Estimated by a model fitted to DFT

Pm-3m YZn(110) on P6/mmm ThIr5(11-21) was studied in surrogate r2SCAN+rVV10, where its ideal work of separation (W<sub>sep</sub>) equals 4 J m⁻².
the Sc<sub>2</sub>C (0001)/Mo<sub>3</sub>B<sub>2</sub> (201) interface was studied in surrogate r2SCAN+rVV10, where its ideal work of separation (W<sub>sep</sub>) equals 3.7 J m⁻².
the TaB (111)/Ti<sub>5</sub>Si<sub>3</sub> (10-11) interface was studied in surrogate r2SCAN+rVV10, where its ideal work of separation (W<sub>sep</sub>) equals 4.7 J m⁻².
the Sr (0001)/Mg<sub>2</sub>Sn (111) interface was studied in surrogate r2SCAN+rVV10 (remark: this method failed a lab check: work of separation), where its ideal work of separation (W<sub>sep</sub>) equals 1 J m⁻².
Within surrogate r2SCAN+rVV10, the Tc (0001)/Cu (110) interface is found to have an ideal work of separation (W<sub>sep</sub>) of 3.7 J m⁻².
Within surrogate r2SCAN+rVV10, the AgGaSe<sub>2</sub> (101)/Cu<sub>2</sub>CdSnTe<sub>4</sub> (001) interface is found to have an ideal work of separation (W<sub>sep</sub>) of 0.4 J m⁻².
Within surrogate r2SCAN+rVV10, the Ni (100)/TaAs<sub>2</sub> (20-1) interface is found to have an ideal work of separation (W<sub>sep</sub>) of 3.3 J m⁻².
the Ti (10-11)/Al<sub>4</sub>CO<sub>4</sub> (010) interface was studied in surrogate r2SCAN+rVV10 (remark: this method failed a lab check: work of separation), where its ideal work of separation (W<sub>sep</sub>) equals 2 J m⁻².